# Machine-learning estimates (not calculations)

ML-r²SCAN+rVV10 shifted to the HSE06 gap gives Cs3AuS2 (R-3c, No. 167) an estimated absorption onset relative to the band gap of 0.496 eV.

ML-DFT-r2SCAN gives MoPd4Pt4 (I4/mmm, No. 139) an ε2 at 0.75 eV excluding the intraband (Drude) term of 87.

ML-DFT-r2SCAN predicts that ZrCuAsSb (P4/nmm, No. 129) has a Re(ε) at 633 nm of 4.5.

ML-DFT-r2SCAN gives ZrFe3Rh4Ga2 (R-3m, No. 166) a saturation magnetic polarisation Js of 0.813 T.

ML-r²SCAN+rVV10 gives Cs2SrMgSb2 (P21, No. 4) a VB1–VB2 splitting of 0.038 eV.

ML-DFT-r2SCAN gives Y4Fe3Ir2Pt27 (Fmmm, No. 69) a bulk modulus of 220 GPa.

ML-DFT-r2SCAN predicts that Sr11Ca3Cr2Co4 (Immm) has a resistivity scaling figure of merit ρλ for the best axis of 45.2 ×10⁻¹⁶ Ω m².

ML-r²SCAN+rVV10 gives Mg2HgSe3 (Cmm2, No. 35) a c-axis hole effective mass of 1.55 m0.

ML-DFT-r2SCAN predicts that Li2Ta3AgMo3O18 (P-31c) has a pressure coefficient of the band gap dE_g/dP of -51 meV/GPa.

ML-DFT-r2SCAN gives Th7Ti9Fe6Rh6 (P-3m1) a sound velocity vT (shear mode) of 2.05 km s⁻¹.

ML-DFT-r2SCAN gives PrMgPt4 (F-43m, No. 216) an electronic density of states N(EF) with SO coupling of 0.535 per eV per atom.

ML-r²SCAN+U predicts that Mg6GeO8 (Fm-3m, No. 225) (at 300 K) has a κph of 15.1 W/m·K.

ML-DFT-r2SCAN gives La8Zr4TiIn7Pt (C2/m, No. 12) a ħω_p,min of 1.39 eV.

ML-DFT-r2SCAN predicts that Ce3CuSi2 (Pnma) has an unscreened Drude ħω_p of 1.27 eV.

ML-r²SCAN+rVV10 shifted to the HSE06 gap gives C18H12Cl2F4N2 (P-1) an Abbe value of 17.9.

ML-DFT-r2SCAN predicts that PtSbSe (P-1, No. 2) has an abs. cross section per particle volume (small sphere in water, 700–1350 nm) of 6.21 μm²/μm³.

ML-r²SCAN with spin–orbit coupling gives C8H24AsInSi2 (P-1, No. 2) an Eg (r2SCAN+SOC) of 4.04 eV.

ML-r²SCAN with spin–orbit coupling gives C7H8N6Sb2S (P-1, No. 2) a spin splitting ΔCB of 0.0 meV.

ML-DFT-r2SCAN predicts that AgIn12Sn6 (R-3, No. 148) has a ρλ of 17.3 ×10⁻¹⁶ Ω m².

ML-r²SCAN+rVV10 and r²SCAN gives ZrGeTe3O (Cmc21) a largest longitudinal piezoelectric modulus d of 13.3 pC/N.

ML-PBE0, of the electrons alone, at long wavelengths gives SrCa5O6 (C2/m, No. 12) a birefringence δ of 0.000.

ML-r²SCAN+rVV10 gives P-3m1 Ag2F(01-11) on I-42d AgInTe2(001) an interfacial dipole energy of -0.53 eV.

ML-DFT-r2SCAN gives Ag2BeGeSe4 (I-4, No. 82) a largest effective transverse piezoelectric coefficient of a clamped film of 0.329 C/m².

ML-r²SCAN+rVV10 with HSE06 band edges gives CaPtO3(001)/AlF3(0001), lattice match 2 a conduction-band offset (CaPtO3 minus AlF3) of -2.24 eV.